Neural-network predictions.

ML-HSE gives CsTaO(P2O7) (P21/c) an estimated band gap of 5.56 eV.
ML-r²SCAN+rVV10 predicts that Ru(0001)/TiSi-terminated Ti5Si3(10−11) (remark: this method failed a lab check) has a work of separation of 4.56 J/m².